Machine-learning estimates.

ML-r2SCAN+rVV10 run on Sr3Co4SiGe3 (space group P4/nmm) finished: E_coh = 4.28 eV/atom
ML-r2SCAN+rVV10 run on PtP2S6 (space group C2/m), at 300 K finished: % of heat-carrying phonon scattering from 4ph processes = 5.41
ML-r2SCAN run on HfNbZn4 (space group F-43m) finished: bare intraband plasma frequency ħω_p = 2.91 eV
ML-r2SCAN run on Co2Zn2Si (space group P-3m1) finished: modulus of hydrostatic compression = 149 GPa
ML-r2SCANh run on SrCo7In16O32 (space group P-43m) finished: average volume per atom = 12.7 Å³ per atom
ML-r2SCAN run on Ca3YZr2As6 (space group C2/m) finished: root mean square (RMS) electron velocity on the Fermi surface = 5.34 ×10⁵ m/s
ML-r2SCAN+U+rVV10 shifted to the HSE06 gap run on K2UBr5 (space group Pnma) finished: double refraction for 589 nm light = 0.028
ML-r2SCAN shifted to the HSE06 gap run on MgMn4As2Cl6 (space group P2_1) finished: threshold energy for direct absorption of 10 per micrometer = 2.49 eV
ML-r2SCAN with spin–orbit coupling run on SrAl2P2 (space group R-3m) finished: spin splitting Δ_CB = 0.0 meV
ML-r2SCAN+U run on Na17Fe5O16 (space group Cm) finished: bandgap calculated with spin–orbit coupling (SOC) = 2.36 eV
ML-r2SCAN+rVV10 run on LiGaO2(100)–Fe(110) interface (remark: this method failed a lab check) finished: θ_c = 101 °
ML-r2SCAN run on Ti4PdTe (space group P4/mcc) finished: imaginary dielectric function ε_2 (interband only) at 2 eV = 22.3
ML-r2SCAN run on Ca2Ge2Cu (space group Immm) finished: hyperbolic window width = 0.192 eV
ML-r2SCAN+rVV10 run on BaNiAl (space group P-6m2) finished: Im(ε) at 633 nm = 13.2
ML-r2SCAN+U run on PbGa2(AsO4)2(OH)2 (space group C2/m), T = 300 K finished: C_V/V = 2.46 MJ/(m³ K)
ML-r2SCAN run on LiInW2O8 (space group C2/c), at 300 K finished: wave-like tunneling share of κ_L in percent = 10.4